ML-r2SCAN+rVV10 with HSE06 band edges gives a BaO(100)/CeO₂(111) heterostructure a barrier height for holes going from BaO to CeO₂ of 1.88 eV. ML-r2SCAN+rVV10 with HSE06 band edges gives a BaF₂(110)/CsAgO(110) heterostructure a barrier height for holes going from BaF₂ to CsAgO of -3.89 eV. ML-r2SCAN+rVV10 with HSE06 band edges gives a BaCu₄S₃(010)/ZnSiN₂(010) heterostructure a barrier height for holes going from BaCu₄S₃ to ZnSiN₂ of 1.90 eV. ML-r2SCAN+rVV10 with HSE06 band edges gives a Ba₃SiO₅(112)/WSe₂(0001) heterostructure a barrier height for holes going from Ba₃SiO₅ to WSe₂ of 0.54 eV. ML-r2SCAN+rVV10 with HSE06 band edges gives an AlGaN₂(100) [wurtzite (11-20)]/6H SiC(0001)A heterostructure, lattice match 2 a barrier height for holes going from AlGaN₂ to SiC of -1.29 eV. ML-r2SCAN+rVV10 with HSE06 band edges predicts that a ZrOS(100)/MgB₇(001) heterostructure, lattice match 2 has a barrier height for holes going from ZrOS to MgB₇ of -1.46 eV. ML-r2SCAN+rVV10 with HSE06 band edges gives a Sr₂Ta₂O₇(010)/LaInO₃(110) heterostructure a barrier height for holes going from Sr₂Ta₂O₇ to LaInO₃ of -1.13 eV. ML-r2SCAN+rVV10 with HSE06 band edges predicts that a K₂Se₃(100)/Bi₂O₂Se(103) heterostructure has a barrier height for holes going from K₂Se₃ to Bi₂O₂Se of 0.07 eV. ML-r2SCAN+rVV10 with HSE06 band edges gives a MgI₂(0001)/cubic GeTe(111) heterostructure a barrier height for holes going from MgI₂ to GeTe of -2.59 eV. ML-r2SCAN+rVV10 with HSE06 band edges gives a BaSe(100)/CaUO₄(01-12) heterostructure a barrier height for holes going from BaSe to CaUO₄ of 2.32 eV. ML-r2SCAN+rVV10 with HSE06 band edges gives a NaF(100)/Cu₂CdSiS₄(010) heterostructure a barrier height for holes going from NaF to Cu₂CdSiS₄ of -3.27 eV. ML-r2SCAN+rVV10 with HSE06 band edges predicts that a BaTiF₆(01-12)/MoSe₂(0001) heterostructure has a barrier height for holes going from BaTiF₆ to MoSe₂ of -5.05 eV. ML-r2SCAN+rVV10 with HSE06 band edges predicts that an AlSb(110)/CdZnTe₂(100) [zincblende (110)] heterostructure has a barrier height for holes going from AlSb to CdZnTe₂ of 0.38 eV. ML-r2SCAN+rVV10 with HSE06 band edges gives Fm-3m SrF2(110) on Pnma P2O5(100) a barrier height for holes going from SrF₂ to P₂O₅ of 2.49 eV. ML-r2SCAN+rVV10 with HSE06 band edges gives I4/m Ba2CaWO6(112) on Fm-3m BaF2(110) a barrier height for holes going from Ba₂CaWO₆ to BaF₂ of 2.82 eV. ML-r2SCAN+rVV10 with HSE06 band edges gives Fd-3m C(100) on P42/mnm SnO2(100), fit 3 a barrier height for holes going from C to SnO₂ of 2.16 eV. ML-r2SCAN+rVV10 with HSE06 band edges gives R-3m Ge4As2Te7(0001) on Fd-3m Si(100) a barrier height for holes going from Ge₄As₂Te₇ to Si of 0.63 eV. ML-r2SCAN+rVV10 with HSE06 band edges gives a La₂Hf₂O₇(110)/KF(100) heterostructure a barrier height for holes going from La₂Hf₂O₇ to KF of 2.30 eV. ML-r2SCAN+rVV10 with HSE06 band edges predicts that a RbSmO₂(10-14)/Li₃N(10-10) heterostructure (remark: 4f levels left out) has a barrier height for holes going from RbSmO₂ to Li₃N of -2.08 eV. ML-r2SCAN+rVV10 with HSE06 band edges predicts that a KTaO₃(100)/SnO₂(110) heterostructure has a barrier height for holes going from KTaO₃ to SnO₂ of 0.45 eV. ML-r2SCAN+rVV10 with HSE06 band edges predicts that an Ag₃PO₄(110)/hexagonal Si₃N₄(10-10) heterostructure has a barrier height for holes going from Ag₃PO₄ to Si₃N₄ of -0.04 eV. ML-r2SCAN+rVV10 with HSE06 band edges predicts that a SrMg₂Bi₂(0001)/Sr₃SiO(010) heterostructure has a barrier height for holes going from SrMg₂Bi₂ to Sr₃SiO of -0.35 eV. ML-r2SCAN+rVV10 with HSE06 band edges predicts that P4/nmm Bi2OS2(001) on C2/m In2Ge2O7(110), fit 2 has a barrier height for holes going from Bi₂OS₂ to In₂Ge₂O₇ of 2.68 eV. ML-r2SCAN+rVV10 with HSE06 band edges predicts that a V₂O₅(001)/Al₂TiO₅(010) heterostructure has a barrier height for holes going from V₂O₅ to Al₂TiO₅ of -1.21 eV.